Within ML-r2SCAN, Zr3NiRhIrAl3 in P-6 is found to have a hyperbolic window width of 0.033 eV.